Au4Sc (space group No. 87) by ML-r²SCAN => elastic modulus c12 119 GPa
Zn3FeCr8O16 (space group P-3m1) by ML-r2SCAN+U => elastic modulus c12 149 GPa
MgFr2F4 (space group No. 139) by ML-r²SCAN => elastic modulus c12 31 GPa
NiZnBa2O5 (space group No. 189) by ML-r2SCAN+U => elastic modulus c12 65 GPa
Ag2Eu (space group No. 74) by ML-r²SCAN => elastic modulus c12 38 GPa
CuIr2ReSc4 (space group No. 166) by ML-r²SCAN => elastic modulus c12 114 GPa
Ca2ScTa4B2Pd4 (space group No. 14) by ML-r²SCAN => elastic modulus c12 88 GPa
RuSrSeO6 (space group No. 123) by ML-r²SCAN => elastic modulus c12 123 GPa
Ti3TaCo4 (space group R-3m) by ML-r²SCAN => elastic modulus c12 118 GPa
NbTa2O8 (space group No. 12) by ML-r²SCAN => elastic modulus c12 98 GPa
InRh5Sc4 (space group No. 123) by ML-r²SCAN => elastic modulus c12 110 GPa
Pd3GaIrSr (space group No. 51) by ML-r²SCAN => elastic modulus c12 88 GPa